Estimates from a network trained on simulations for real and hypothetical materials (not simulated directly):

orthorhombic InOTi2 in No. 65, (010) face by ML-r2SCAN meta-GGA -> surface energy 1.2 J/m²
Hf5Ge3/Ga2AsSb (110) metal-semiconductor junction by ML-r²SCAN with HSE06 band edges (remark: this method failed a lab check) -> electron barrier 0.1 eV
In0.1875Ga0.8125As0.8125Sb0.1875/Cd0.0625Mg0.9375S0.4375Se0.5625 heterojunction, strained to InP (001) by ML-HSE06 with spin–orbit coupling (remark: this method failed a lab check) -> electron barrier from the first layer into the second 0.8 eV
Si16C17 in P31m, (10-11) surface, from the bulk band edges by ML-r2SCAN meta-GGA -> ionization energy 5.7 eV
ZrAu5P in P4/mmm by ML-r2SCAN meta-GGA -> phonon-limited resistivity at 300 K 33 μΩ cm
rhombohedral GeMg3SiSr in No. 166 by ML-HSE06 hybrid DFT -> formation energy -0.4 eV per atom
P6_3/mmc V2AlC (10-10)/Pm-3m NbO (100) by ML-r²SCAN+rVV10 (remark: this method failed a lab check) -> work of separation 2.9 J/m²
Ga0.625Al0.375As/In0.375Al0.4375Ga0.1875P heterojunction, strained to GaAs (001) by ML-HSE06 with spin–orbit coupling (remark: this method failed a lab check) -> hole barrier from the first layer into the second 0.5 eV
monoclinic C8H16MnN6O8 in No. 14, neutral O vacancy defect, O-rich by ML-r2SCAN meta-GGA -> formation energy 3.1 eV
NbAu2/AlSb (001) metal-semiconductor junction by ML-r²SCAN with HSE06 band edges (remark: this method failed a lab check) -> electron barrier 1.0 eV
tetragonal FePdPt in No. 123, (111) face by an ML model of the study of adsorption in HSE06 (starting from r²SCAN's structures) -> adsorption energy of H by HSE06 -0.6 eV
Lu/InAlP2 (001) metal-semiconductor junction by ML-r2SCAN meta-GGA -> interface energy -2.7 J/m²
glassy Si0.31Al0.29B0.29La0.11O0.437N0.812 by ML-r²SCAN+rVV10 (remark: a learned potential made the glass) -> density 3.3 g/cm³
largely disordered Ni3Ba gate on a-Al2O3 by ML-r2SCAN meta-GGA (remark: a learned potential made the glass) -> unrelaxed work of separation 2.1 J/m²
triclinic O2RbY in No. 2, for T = 300 K by ML-r2SCAN meta-GGA -> isotopically pure lattice thermal conductivity 5 W/(m K)
monoclinic ordered Ba1.875Sr0.125CuO3 in No. 5 by ML-r²SCAN+U and HSE06 -> electronic permittivity 4.3
boron in ruthenium at 650 K by ML-r2SCAN meta-GGA -> free energy of segregation to grain boundaries -1.6 eV
Cmc2_1 SrBi2Ta2O9 (100)/Pnma Ca2Sn (001) by ML-r²SCAN+rVV10 (remark: this method failed a lab check) -> work of separation 2.2 J/m²
P6_3mc PbI2 (0001) [4H polytype]/P-4m2 HgCdTe2 (100) [zincblende (110)] by ML-r²SCAN+rVV10 (remark: this method failed a lab check) -> work of separation 0.2 J/m²
1L-GaSe on a Fe (100) electrode by ML-r²SCAN+rVV10 -> unrelaxed work of separation 1.8 J/m²
ZrOs/Ge (111) metal-semiconductor junction by ML-r2SCAN meta-GGA -> interface energy 0.7 J/m²
InAs/In0.1875Al0.8125As0.75Sb0.25 on InAs(001) by ML-HSE06 with spin–orbit coupling (remark: this method failed a lab check) -> electron barrier from the first layer into the second 1.1 eV
GdB2C in Pbam by ML-r²SCAN, quasi-harmonic to first order -> mean linear thermal expansion at 300 K by r2SCAN 6 10⁻⁶/K
Zn3Lu on amorphous Al2O3 by ML-r2SCAN meta-GGA (remark: a learned potential made the glass) -> unrelaxed work of separation 1.9 J/m²
triclinic CaN4Nb2 in No. 2 by ML-r2SCAN meta-GGA -> hole mass 1.4 m_e
Rh2P/SiGe (001) metal-semiconductor junction by ML-r2SCAN meta-GGA -> interface energy 0.5 J/m²
AgMn4Mo5O20 in P-1 by ML-HSE06 hybrid DFT -> predicted band gap 1.7 eV
monoclinic Co12O26Te13V24 in No. 5 by ML-r2SCAN meta-GGA -> predicted band gap 0.0 eV
Y5Zn10B3Rh9Au14 in P2/m by ML-r2SCAN meta-GGA (remark: without LO-TO splitting) -> highest zone-center phonon 483 cm⁻¹
orthorhombic AlGa3Ge2Zr3 in No. 43, (100) face by ML-r2SCAN meta-GGA -> work function 4.0 eV
Ag2ZnGeSe2S2 in P1 by ML-r2SCAN meta-GGA -> shear modulus 18 GPa
Ti6Ge7O26 in P21/c by ML-r2SCAN meta-GGA -> shear modulus 84 GPa